Machine-learning estimates, not calculations

ML-estimated HSE06 predicts that the Fe interstitial in the first coordination shell of a vacant O site in α-Al2O3 (remark: shallow levels aren't counted) has a distance of the +5/+4 level below the conduction band of 7.35 eV.

ML-predicted HSE06 predicts that the O interstitial in the first coordination shell of the Nb-on-Sn substitution in rutile SnO2 has a binding energy (positive if they attract) (Nb_Sn(+1) + O_i(0) → Nb_Sn–O_i(+1)) of 0.6 eV.

ML-HSE06 predicts that P substituting for Ge next to the Cl interstitial in α-Ge has a binding energy at E_F = the valence band's top of -0.05 eV.

ML-predicted HSE06 gives Si in place of one Ga atom paired with a F interstitial in beta-Ga2O3 a Fermi-level-dependent binding energy at mid-gap of 0.41 eV.

estimated r2SCAN gives Si migration by the interstitial mechanism in ZnO (space group P63mc) (wurtzite, charge 0) a migration enthalpy of 0.94 eV.

ML-predicted HSE06 predicts that an interstitial C atom in the first coordination shell of substitutional Hf on the W site in 2H-WS2 (space group P63/mmc) has a binding energy, neutral complex from neutral partners of 2.97 eV.

ML-HSE06 gives Ge on Si's site next to interstitial Cu in α-quartz SiO2 (space group P3221) a binding energy when E_F lies at the valence band's top of 0.04 eV.

ML-estimated r2SCAN predicts that the Au interstitial with charge -1 in ZrO2 (space group P42/nmc) (tetragonal) has a diffusion barrier of 1.35 eV.

surrogate HSE06 gives substitutional Si on the Sc site as a nearest neighbour of an extra C atom between lattice sites in cubic Sc2O3 (space group Ia-3) a complex binding energy, Si_Sc(+1) + C_i(0) → Si_Sc–C_i(+1) of 1.56 eV.

surrogate HSE06 predicts that a single Ag atom replacing Si and one Cr atom in an interstitial position side by side in diamond cubic Si (space group Fd-3m) (remark: shallow levels aren't counted) has a location of ε(0/-1) above the valence band edge of 0.89 eV.

surrogate HSE06 predicts that substitutional Zn on the Ga site next to the O_i defect in zinc-blende GaAs has a pair binding energy for a Fermi level at the valence band's top of 0.03 eV.

estimated HSE06 gives As on N's site next to a vacancy of Al in wurtzite AlN (remark: shallow levels aren't counted) a transition level above valence band (+3/+2) of 1.22 eV.